Estimates from a network trained on simulations for real and hypothetical materials (not simulated directly).

Task: estimate the ML-r2SCAN meta-GGA result for Ga11O15N (space group R-3) (remark: without LO-TO splitting).
Answer: maximum zone-center phonon frequency (no LO-TO splitting) 775 cm⁻¹

Q: What does ML-r²SCAN+U give for Ta2Nb6S15O5 (space group P-42m) (remark: without LO-TO splitting)?
A: The maximum zone-center phonon frequency (no LO-TO splitting) is 725 cm⁻¹.

Q: What does ML-PBE0 give for Cs2ErAlO4 (space group #82) (remark: without LO-TO splitting)?
A: The maximum zone-center phonon frequency (no LO-TO splitting) is 803 cm⁻¹.

Task: estimate the ML-r2SCAN meta-GGA result for Ag2MgAlF7 (space group #44) (remark: without LO-TO splitting).
Answer: maximum zone-center phonon frequency (no LO-TO splitting) 638 cm⁻¹

Q: What does ML-r2SCAN meta-GGA give for SnZn2O3Cl2 (space group #157) (remark: without LO-TO splitting)?
A: The maximum zone-center phonon frequency (no LO-TO splitting) is 664 cm⁻¹.

Task: estimate the ML-r2SCAN meta-GGA result for Ta4AlTlAsN (space group #44) (remark: without LO-TO splitting).
Answer: maximum zone-center phonon frequency (no LO-TO splitting) 603 cm⁻¹

Q: What does ML-r2SCAN meta-GGA give for CaO3Al7 (space group #167) (remark: without LO-TO splitting)?
A: The maximum zone-center phonon frequency (no LO-TO splitting) is 618 cm⁻¹.

Q: What does ML-r²SCANh give for SrV2O6 (space group #55) (remark: without LO-TO splitting)?
A: The maximum zone-center phonon frequency (no LO-TO splitting) is 973 cm⁻¹.

Q: What does ML-r2SCAN meta-GGA give for Sr2Ta2O7 (space group #36) (remark: without LO-TO splitting)?
A: The maximum zone-center phonon frequency (no LO-TO splitting) is 891 cm⁻¹.

Task: estimate the ML-r2SCAN meta-GGA result for MgPd2 (space group #194) (remark: without LO-TO splitting).
Answer: maximum zone-center phonon frequency (no LO-TO splitting) 277 cm⁻¹

Q: What does ML-PBE0 give for LaBO3 (space group #167) (remark: without LO-TO splitting)?
A: The maximum zone-center phonon frequency (no LO-TO splitting) is 1280 cm⁻¹.

Task: estimate the ML-r2SCAN meta-GGA result for Mg7Zn5O12 (space group P4/mmm) (remark: without LO-TO splitting).
Answer: maximum zone-center phonon frequency (no LO-TO splitting) 619 cm⁻¹